1. Mn$_{6}$In$_{6}$Co$_{8}$Sn$_{5}$ (R-3m): ML-DFT (r2SCAN) plasma frequency 3.1 eV
2. Lu$_{5}$Sc$_{10}$Ni$_{12}$Ir$_{2}$Pd (P4/mmm): ML-DFT (r2SCAN) plasma frequency 4.5 eV
3. InCu$_{4}$Sn (P-1): ML-DFT (r2SCAN) plasma frequency 5.8 eV
4. Cr$_{2}$AuSn$_{4}$ (R-3m): ML-DFT (r2SCAN) plasma frequency 3.7 eV
5. TmCuSn (P6$_{3}$/mmc): ML-DFT (r2SCAN) plasma frequency 3.2 eV
6. Pt$_{3}$CuAl$_{4}$ (P4/mmm): ML-DFT (r2SCAN) plasma frequency 6.6 eV
7. Sc$_{3}$Pd$_{5}$ (Cmmm): ML-DFT (r2SCAN) plasma frequency 4.0 eV
8. Pd4Pb3 (Imma): ML-DFT (r2SCAN) plasma frequency 4.0 eV
9. La3SbAg2 (P4/mmm): ML-DFT (r2SCAN) plasma frequency 3.1 eV
10. NiPd$_{3}$Sb$_{8}$ (R-3): ML-DFT (r2SCAN) plasma frequency 3.0 eV
11. La3Y10In2Bi15 (P63/mmc): ML-r2SCAN+rVV10 plasma frequency 1.7 eV
12. Ca4Mg4Cu4Ge7C (C2): ML-DFT (r2SCAN) plasma frequency 3.7 eV
13. Mg7Ta4CrP7Au35 (P4/mmm): ML-DFT (r2SCAN) plasma frequency 3.7 eV
14. Ag14FeGa (Cmmm): ML-DFT (r2SCAN) plasma frequency 5.5 eV
15. Ca$_{2}$Rh$_{12}$Si$_{7}$ (P-6): ML-DFT (r2SCAN) plasma frequency 2.1 eV
16. CaAg$_{4}$Al$_{6}$ (P-6m2): ML-DFT (r2SCAN) plasma frequency 4.7 eV
17. Sr$_{4}$PdGe (C2/c): ML-DFT (r2SCAN) plasma frequency 1.9 eV
18. CaLa$_{3}$Er$_{4}$ (Ibca): ML-DFT (r2SCAN) plasma frequency 2.2 eV
19. LaC$_{9}$ (C2/m): ML-DFT (r2SCAN) plasma frequency 4.8 eV
20. LiCaTc5Ni6Ge3 (Immm): ML-DFT (r2SCAN) plasma frequency 2.6 eV
21. YTaAl$_{4}$V (I4/mmm): ML-DFT (r2SCAN) plasma frequency 3.1 eV
22. La$_{2}$In$_{8}$Pr (P4/mmm): ML-DFT (r2SCAN) plasma frequency 4.6 eV
23. Pd9ZnAs2 (P4/mmm): ML-DFT (r2SCAN) plasma frequency 2.7 eV
24. Ca$_{2}$Cu$_{3}$Si$_{6}$ (P-62m): ML-DFT (r2SCAN) plasma frequency 3.7 eV